Properties predicted by machine learning for known or invented materials

With ML-r²SCAN+rVV10, we obtain for Cu3Au(111) on B-ended VB2(0001) (aluminium diboride structure) (remark: this method failed a lab check) an ideal work of separation (W_sep) of 3.1 J m-2.
With ML-DFT-HSE06, we obtain for Sc8CSe4S3 (R-3m) a predicted electronic band gap of 0.0 eV.
Calculations on SiO2 with a crystalline CuMo metal gate with ML-DFT-r2SCAN (remark: a learned potential made the glass) yield a work of adhesion W_ad for rigid separation of 1.2 J m-2.
Calculations on a (201)-oriented Sc3ZrN4 surface (Cmmm, no. 65) with ML-DFT-r2SCAN yield a vacuum work function of 2.2 eV.
Calculations on amorphous AlTaLaOx (Al:Ta:La = 74:23:3) with ML-r²SCAN+rVV10 (remark: a learned potential made the glass) yield a formation energy per atom of -3.2 eV per atom.
With ML-r²SCAN with HSE06 band edges, we obtain for Mo_i in Li4MoO5 (P-1, no. 2) (remark: further charges may be stable) a (+/0) level relative to the valence band maximum of 3.7 eV.
With ML-DFT-r2SCAN, we obtain for a (100)-oriented Ge3SiN surface (Cmcm, no. 63) a surface formation energy of 1.0 J m-2.
Calculations on the Cu(Fe) alloy at 600 K with ML-DFT-r2SCAN yield a free energy of grain boundary segregation of -0.1 eV.
Calculations on Ag_V in Ag3VS4 (P-43m, no. 215) (in the growth limit that most favours this defect) with ML-r²SCAN+rVV10 with HSE06 band edges (remark: further charges may be stable) yield a midgap formation energy of 2.3 eV.
With ML-DFT-r2SCAN, we obtain for an amorphous SiO2/HfO2 gate stack with 50% Eu–50% W oxide dipole layer (remark: a learned potential made the glass; this method failed a lab check; the HfO2 is largely crystalline) a change in threshold voltage of -0.29 V.
With ML-DFT-r2SCAN, we obtain for TiGe7O16 (Immm, no. 71) a bulk modulus B of 250 GPa.
Calculations on NaLaSe2 (R-3m, no. 166) with ML-r²SCAN+rVV10 yield a bulk modulus B of 39 GPa.